Estimated by a model fitted to DFT

Compound, Space group, System, Functional, Result
Ga2O3, -, "vacancy-mediated Li_Ga (V_Ga partner) carrying total charge -5, β-phase", ML-HSE06, migration barrier 1.68 eV
GaN, -, "mobile interstitial Fe carrying total charge +3, wurtzite", ML-predicted HSE06, kinetic barrier to long-range diffusion 1.55 eV
SnO2, -, "N_i carrying total charge -1, rutile", ML-HSE06, diffusion barrier 1.68 eV
BeO, -, "Au atom at an interstitial site in the 0 charge state, wurtzite", ML-estimated HSE06, migration enthalpy 0.86 eV
Cu2O, Pn-3m, "Mn in interstitial configuration, q = +3, cuprite", ML-r2SCAN, migration barrier 0.73 eV
Ni, -, "Cl_Ni with a neighbouring V_Ni, fcc", ML-r2SCAN, migration barrier 1.14 eV
zinc-blende ZnTe, -, N(i) with charge -3, ML-estimated r2SCAN, migration barrier 1.34 eV
Si3N4, P63/m, "interstitial Sb atoms in the +1 charge state, β-phase", ML-predicted r2SCAN, hopping barrier for long-range diffusion 0.1 eV
zinc-blende GaSb, -, F in interstitial configuration [-1], surrogate r2SCAN, activation energy for migration 0.91 eV
monoclinic ZrO2, -, interstitially diffusing Bi in the +1 charge state, ML-predicted r2SCAN, migration barrier 2.22 eV
GaP, F-43m, "As on Ga moving with a neighbouring V_Ga in charge state -1, zinc-blende", estimated r2SCAN, migration barrier 2.51 eV
CdTe, F-43m, "0 state of C_Te–V_Te pair, zinc-blende", ML-HSE06, migration barrier 1.66 eV
monoclinic HfO2, -, N on the O site paired with a O vacancy in the +1 charge state, ML-predicted r2SCAN, migration barrier 2.31 eV
ZrSiO4, I41/amd, "S interstitial with charge -2, zircon-type", surrogate HSE06, migration barrier 0.36 eV
In2O3, -, "+3 state of interstitial W atoms, bixbyite", surrogate HSE06, migration barrier 1.77 eV
α-Al2O3, -, Bi_int in charge state -1, ML-r2SCAN, migration barrier 1.3 eV